Approximate values from a learned model for real and hypothetical materials.

Calculations on the (112) tetragonal Sr2PdAgN surface (space group P4/mmm, No. 123) with ML-r2SCAN meta-GGA yield a WF of 2.58 eV.
With ML-r2SCAN meta-GGA, we obtain for the (010) monoclinic Cu5Au surface (space group Cm, No. 8) a WF of 4.70 eV.
Calculations on the (100) orthorhombic ScV surface (space group Cmcm, No. 63) with ML-r2SCAN meta-GGA yield a WF of 3.00 eV.
Calculations on the (10-11) hexagonal Y8CuAl3 surface (space group P63mc, No. 186) with ML-r2SCAN meta-GGA yield a WF of 3.15 eV.
Calculations on the (10-11) surface of Fe3Rh4Hf (space group R-3m) with ML-r2SCAN meta-GGA yield a WF of 4.11 eV.
With ML-r2SCAN meta-GGA, we obtain for the (011) orthorhombic HfSi2 surface (space group Fddd, No. 70) a WF of 4.59 eV.
With ML-r2SCAN meta-GGA, we obtain for the (210) tetragonal Bi5CoZn2 surface (space group I4/mcm, No. 140) a WF of 4.08 eV.
With ML-r2SCAN meta-GGA, we obtain for the (10-14) surface of Zr4N3 (space group R-3m) a WF of 2.85 eV.
With ML-r2SCAN meta-GGA, we obtain for the (110) orthorhombic ScNi5Al4 surface (space group Fmmm, No. 69) a WF of 4.45 eV.
With ML-r2SCAN meta-GGA, we obtain for the (112) tetragonal ScMnFe6 surface (space group P4/mmm, No. 123) a WF of 4.14 eV.
Calculations on the (310) orthorhombic RuAl3Si2 surface (space group Pbcn, No. 60) with ML-r2SCAN meta-GGA yield a WF of 4.40 eV.
Calculations on the (010) monoclinic Mg2Zr3N5 surface (space group C2/m, No. 12) with ML-r2SCAN meta-GGA yield a WF of 2.34 eV.